Rough figures, taken from calculations and perturbed at random

Task: estimate the approximate DFT-HSE06 result for the Sr–Ti complex (Sr_Hf–Ti_Hf) in monoclinic hafnia (remark: the host may rearrange around Sr_Hf–Ti_Hf(+1); a lower state of Sr_Hf–Ti_Hf(+1) may be missing; the host may rearrange around Sr_Hf(+1)).
Answer: association energy for (Sr_Hf-Ti_Hf)⁺ from Sr_Hf⁺ + Ti_Hf⁰ (energy released on pairing) 0.69 eV

Q: What does approximate DFT-HSE06 give for the B–F complex (B_Ga–F_i) in hexagonal gallium(III) nitride (remark: B_Ga–F_i(+1) can rearrange into a lower defect; B_Ga–F_i can rearrange into a lower defect; the host may rearrange around B_Ga–F_i(+1); F_i can rearrange into a lower defect)?
A: The association energy for (B_Ga-F_i)⁺ from B_Ga⁰ + F_i⁺ (energy released on pairing) is 0.99 eV.

Task: estimate the approximate DFT-HSE06 result for the Ga–Si complex (Ga_Si–Si_C) in 4H-silicon carbide (remark: Ga_Si–Si_C(+1) can rearrange into a lower defect; Ga_Si–Si_C can rearrange into a lower defect).
Answer: association energy for (Ga_Si-Si_C)⁺ from Ga_Si⁰ + Si_C⁺ (energy released on pairing) 1.38 eV

Task: estimate the approximate DFT-HSE06 result for Ti on Al's site next to Zn on Al's site in α-Al2O3 (space group R-3c).
Answer: (+/0) defect level above the top of the valence band 0.53 eV